Estimated by a model fitted to DFT

[surrogate hybrid DFT (HSE06)] diamond-cubic Ge in Fd-3m, O on Ge's site next to interstitial O (remark: shallow levels aren't counted): (2+/+) charge transition level above the VBM = 0.11 eV
[surrogate hybrid DFT (HSE06)] monoclinic hafnium dioxide in #14, Ba_Hf–Sr_Hf pair (remark: shallow levels aren't counted): (0/2−) charge transition level above the VBM = 1.55 eV
[ML-hybrid DFT (HSE06)] h-boron nitride, Hᵢ–Kᵢ pair (remark: shallow levels aren't counted): (2+/0) charge transition level above the VBM = 1.7 eV
[surrogate hybrid DFT (HSE06)] bixbyite yttrium(III) oxide, Mg_Y–Sn_Y pair (remark: shallow levels aren't counted): (+/0) charge transition level above the VBM = 0.85 eV
[surrogate hybrid DFT (HSE06)] hexagonal lanthanum(III) oxide in #164, V_La–Feᵢ pair (remark: shallow levels aren't counted): (0/−) charge transition level above the VBM = 2.34 eV
[ML-estimated hybrid DFT (HSE06)] 4H-SiC in P63mc, N on C's site next to interstitial Cr (remark: shallow levels aren't counted): (+/0) charge transition level above the VBM = 2.38 eV
[ML-predicted hybrid DFT (HSE06)] corundum (aluminium oxide), Cl_O–Oᵢ pair (remark: shallow levels aren't counted): (2+/+) charge transition level above the VBM = 0.76 eV
[ML-hybrid DFT (HSE06)] α-quartz silicon dioxide in #154, B_Si–Be_Si pair (remark: shallow levels aren't counted): (+/0) charge transition level above the VBM = 0.19 eV
[estimated hybrid DFT (HSE06)] β-gallia, Li_Ga–Crᵢ pair (remark: shallow levels aren't counted): (3+/2+) charge transition level above the VBM = 0.39 eV
[ML-estimated hybrid DFT (HSE06)] zinc blende GeSi, C_Si–Mg_Ge pair, an ordered alloy (remark: shallow levels aren't counted): (0/2−) charge transition level above the VBM = 0.32 eV
[ML-predicted hybrid DFT (HSE06)] rutile stannic oxide, I_O–Zn_Sn pair (remark: shallow levels aren't counted): (0/−) charge transition level above the VBM = 1.49 eV
[ML-predicted hybrid DFT (HSE06)] bixbyite indium sesquioxide in #206, I_O–Hᵢ pair (remark: shallow levels aren't counted): (4+/2+) charge transition level above the VBM = 0.28 eV
[ML-hybrid DFT (HSE06)] zinc blende boron monoarsenide, N_As–Sr_B pair (remark: shallow levels aren't counted): (0/−) charge transition level above the VBM = 0.88 eV
[ML-hybrid DFT (HSE06)] α-gallium(III) nitride, Cl_N–V_Ga pair (remark: shallow levels aren't counted): (2+/+) charge transition level above the VBM = 0.46 eV
[estimated hybrid DFT (HSE06)] wurtzite aluminium nitride, Mg_Al–P_Al pair (remark: shallow levels aren't counted): (+/−) charge transition level above the VBM = 4.4 eV
[ML-estimated hybrid DFT (HSE06)] CuAu-type As₂GaIn, Fe_In–V_Ga pair, an ordered alloy (remark: shallow levels aren't counted): (0/−) charge transition level above the VBM = 0.1 eV
[ML-estimated hybrid DFT (HSE06)] B4 zinc(II) oxide, V_O–Znᵢ pair (remark: shallow levels aren't counted): (4+/2+) charge transition level above the VBM = 0.42 eV
[ML-estimated hybrid DFT (HSE06)] α-quartz GeO2 in P3121, Mg on Ge's site next to S on O's site (remark: shallow levels aren't counted): (3+/2+) charge transition level above the VBM = 1.02 eV
[ML-estimated hybrid DFT (HSE06)] monoclinic ZrO2 in P21/c, Ba on Zr's site next to Se on O's site (remark: shallow levels aren't counted): (0/2−) charge transition level above the VBM = 2.28 eV
[ML-estimated hybrid DFT (HSE06)] monoclinic HfZrO₄ (hafnium zirconate) in #7, Beᵢ–Beᵢ pair, an ordered alloy (remark: shallow levels aren't counted): (0/2−) charge transition level above the VBM = 5.16 eV
[estimated hybrid DFT (HSE06)] cubic Sc2O3 in Ia-3, Se on O's site next to interstitial Cr (remark: shallow levels aren't counted): (2+/+) charge transition level above the VBM = 3.02 eV
[ML-predicted hybrid DFT (HSE06)] zinc-blende GaP in F-43m, B on Ga's site next to Br on P's site (remark: shallow levels aren't counted): (+/0) charge transition level above the VBM = 1.49 eV
[ML-estimated hybrid DFT (HSE06)] β-trisilicon tetranitride, Ca_Si–Zn_Si pair (remark: shallow levels aren't counted): (3−/4−) charge transition level above the VBM = 3.26 eV
[surrogate hybrid DFT (HSE06)] rock salt magnesia, Hf_Mg–S_O pair (remark: shallow levels aren't counted): (+/0) charge transition level above the VBM = 5.56 eV
[ML-predicted hybrid DFT (HSE06)] zinc blende cadmium(II) telluride in #216, Zr_Cd–Oᵢ pair (remark: shallow levels aren't counted): (2+/0) charge transition level above the VBM = 1.42 eV
[surrogate hybrid DFT (HSE06)] rutile titania, Zn_Ti–Zr_Ti pair (remark: shallow levels aren't counted): (+/0) charge transition level above the VBM = 0.26 eV
[ML-hybrid DFT (HSE06)] diamond cubic elemental silicon, Sb_Si–Zn_Si pair (remark: shallow levels aren't counted): (0/−) charge transition level above the VBM = 0.29 eV
[ML-predicted hybrid DFT (HSE06)] antiferrodistortive strontium titanium oxide, C_O–Sn_Sr pair (remark: shallow levels aren't counted): (8+/6+) charge transition level above the VBM = 1.57 eV
[ML-hybrid DFT (HSE06)] cubic diamond (carbon), O_C–Crᵢ pair (remark: shallow levels aren't counted): (+/0) charge transition level above the VBM = 2.48 eV